ML estimates for real and hypothetical materials (not simulated directly)

Q: What does ML-r²SCAN+rVV10 give for amorphous 56.5Al₂O₃–17.6La₂O₃–11.1B₂O₃–14.8SiO₂ (mol%) (remark: a learned potential made the glass)?
A: The ΔEf is -3.25 eV/atom.

Q: What does ML-DFT (r2SCAN) give for TiCoRuSi (F-43m)?
A: The ΔHf is -0.72 eV/atom.

Q: What does ML-hybrid DFT (HSE06) give for Tl₅Ga₅Ag₂Se₁₆ (Pmma, no. 51)?
A: The predicted bandgap is 1.07 eV.

Task: estimate the ML-DFT (r2SCAN) result for trivanadium silicide on top of β-Ga₂O₃(001).
Answer: interfacial energy σ 0.16 J m⁻²

Task: estimate the ML-r²SCAN+rVV10 result for Cu₂MgSiSe₄ (I4̄2m, no. 121).
Answer: isotope-pure κph at T = 300 K, averaged over directions (BTE, r2SCAN) 4.5 W/m-K

Q: What does ML-r²SCAN+rVV10 with HSE06 band edges give for monolayer phosphorene/cobalt disilicide (111) (remark: this method failed a lab check)?
A: The n-type Schottky barrier is 0.56 eV.

Task: estimate the ML-r²SCAN+rVV10 result for a-Sb₃₂Se₄₀As₂₈ (remark: a learned potential made the glass).
Answer: Young's modulus 20.9 GPa

Q: What does ML-DFT (r2SCAN) give for Ti₅Ge₃ on top of InAlAs₂(001)?
A: The interfacial energy σ is 0.42 J m⁻².

Task: estimate the ML-DFT (r2SCAN) result for La₂Pt₂Cu (Immm, no. 71).
Answer: compression modulus 97 GPa

Q: What does ML-r²SCAN+D4 give for the (110) surface of ScOCl (Pmmn)?
A: The ionisation energy is 7.83 eV.

Q: What does an ML model of a dielectric-dependent hybrid + SOC give for the junction between silver niobate and yttrium scandate on a (001) CaSnO₃ substrate (remark: this method failed a lab check)?
A: The VBO (AgNbO₃ − YScO₃) is 0.91 eV.

Task: estimate the ML-DFT (r2SCAN) result for ErBO3 (P-1).
Answer: shear modulus of elasticity 63 GPa

Task: estimate the ML-DFT (r2SCAN) result for K₂SrV₄O₁₂ (P4/nbm, no. 125) (remark: without LO-TO splitting).
Answer: highest Γ-point phonon frequency 997 cm⁻¹

Task: estimate the ML-DFT (r2SCAN) result for N in Cu at 400 K.
Answer: ΔG_seg (bulk → GB) -0.68 eV

Q: What does ML-DFT (r2SCAN) give for Ni₅Rh₄Cu (C2/m, no. 12)?
A: The ΔHf is 0.04 eV/atom.

Q: What does ML-r²SCAN with HSE06 band edges give for HfH2 on AlSb(110) (remark: this method failed a lab check)?
A: The n-type Schottky barrier is 0.79 eV.